Ba₂PbO₄ (001) [I4/mmm]/LuNbO₄ (010) [C2/c] heterostructure by ML-r²SCAN+rVV10 with HSE06 band edges -> E_v(Ba₂PbO₄) - E_v(LuNbO₄) 0.9 eV
La₂O₂Se (0001) [P-3m1]/Si₃N₄ (10-10) [P31c] heterostructure by ML-r²SCAN+rVV10 with HSE06 band edges -> E_v(La₂O₂Se) - E_v(Si₃N₄) 0.2 eV
F-43m GaSb(110) on Pm-3m BaSnO3(110) by ML-r²SCAN+rVV10 with HSE06 band edges -> E_v(GaSb) - E_v(BaSnO₃) 3.2 eV
K₂PdCl₄ (100) [P4/mmm]/InP (100) [F-43m] heterostructure, fit 2 by ML-r²SCAN+rVV10 with HSE06 band edges -> E_v(K₂PdCl₄) - E_v(InP) -2.1 eV
Sr₃GeO (100) [Pnma]/GeTe (11-20) [R3m] heterostructure by ML-r²SCAN+rVV10 with HSE06 band edges -> E_v(Sr₃GeO) - E_v(GeTe) 0.4 eV
AgLaOS (001) [P4/nmm]/Ge (110) [Fd-3m] heterostructure by ML-r²SCAN+rVV10 with HSE06 band edges -> E_v(AgLaOS) - E_v(Ge) -1.0 eV
InGaZnO₄ (11-20) [R3m]/ZrO₂ (001) [P4₂/nmc] heterostructure by ML-r²SCAN+rVV10 with HSE06 band edges -> E_v(InGaZnO₄) - E_v(ZrO₂) 0.8 eV
La₂O₂S (0001) [P-3m1]/MgTi₂O₅ (001) [Cmcm] heterostructure by ML-r²SCAN+rVV10 with HSE06 band edges -> E_v(La₂O₂S) - E_v(MgTi₂O₅) 1.2 eV
P21/c SrNb2O6(010) on F-43m CdS(100) by ML-r²SCAN+rVV10 with HSE06 band edges -> E_v(SrNb₂O₆) - E_v(CdS) -1.8 eV
TiO₂ (101) [I4₁/amd]/MoTe₂ (0001) [P6₃/mmc] heterostructure by ML-r²SCAN+rVV10 with HSE06 band edges -> E_v(TiO₂) - E_v(MoTe₂) -3.0 eV
P4/nmm BiOBr(001) on P-3m1 HfSe2(0001) by ML-r²SCAN+rVV10 with HSE06 band edges -> E_v(BiOBr) - E_v(HfSe₂) -2.0 eV
BiAlO₃ (11-20) [R3c]/ZnS (110) [F-43m] heterostructure by ML-r²SCAN+rVV10 with HSE06 band edges -> E_v(BiAlO₃) - E_v(ZnS) -1.4 eV
Pca21 HfO2(110) on F-43m GaAs(100), fit 2 by ML-r²SCAN+rVV10 with HSE06 band edges -> E_v(HfO₂) - E_v(GaAs) -3.9 eV
RbHoS₂ (10-14) [R-3m]/SrTiO₃ (110) [Pm-3m] heterostructure by ML-r²SCAN+rVV10 with HSE06 band edges (remark: 4f levels left out) -> E_v(RbHoS₂) - E_v(SrTiO₃) 2.0 eV
NbBO₄ (100) [I4₁/amd]/BaSnF₆ (11-20) [R-3] heterostructure by ML-r²SCAN+rVV10 with HSE06 band edges -> E_v(NbBO₄) - E_v(BaSnF₆) 3.0 eV
KF (100) [Fm-3m]/BeO₂H₂ (001) [P2₁2₁2₁] heterostructure, fit 2 by ML-r²SCAN+rVV10 with HSE06 band edges -> E_v(KF) - E_v(BeO₂H₂) -0.7 eV
TiNb₃O₆ (11-20) [R-3]/TiO₂ (110) [P4₂/mnm] heterostructure by ML-r²SCAN+rVV10 with HSE06 band edges -> E_v(TiNb₃O₆) - E_v(TiO₂) 2.4 eV
KLaO₂ (10-14) [R-3m]/K₂PtS₂ (001) [Immm] heterostructure by ML-r²SCAN+rVV10 with HSE06 band edges -> E_v(KLaO₂) - E_v(K₂PtS₂) -1.2 eV
ZnSiAs₂ (101) [I-42d]/Ba₅Sb₄ (100) [Cmce] heterostructure by ML-r²SCAN+rVV10 with HSE06 band edges -> E_v(ZnSiAs₂) - E_v(Ba₅Sb₄) -0.3 eV
CuAlO₂ (11-20) [P6₃/mmc]/AlN (11-20) [P6₃mc] heterostructure by ML-r²SCAN+rVV10 with HSE06 band edges -> E_v(CuAlO₂) - E_v(AlN) 0.9 eV
YNiSb (100) [F-43m]/Co₃O₄ (100) [Fd-3m] heterostructure by ML-r²SCAN+rVV10 with HSE06 band edges -> E_v(YNiSb) - E_v(Co₃O₄) 1.9 eV
Bi₂Te₃ (0001) [R-3m]/Ge (111) [Fd-3m] heterostructure by ML-r²SCAN+rVV10 with HSE06 band edges -> E_v(Bi₂Te₃) - E_v(Ge) -0.7 eV
Ca₂V₂O₇ (101) [P-1]/MgSiAs₂ (110) [I-42d] heterostructure by ML-r²SCAN+rVV10 with HSE06 band edges -> E_v(Ca₂V₂O₇) - E_v(MgSiAs₂) -3.5 eV
TlCl (110) [Pm-3m]/Si (100) [Fd-3m] heterostructure by ML-r²SCAN+rVV10 with HSE06 band edges -> E_v(TlCl) - E_v(Si) -1.6 eV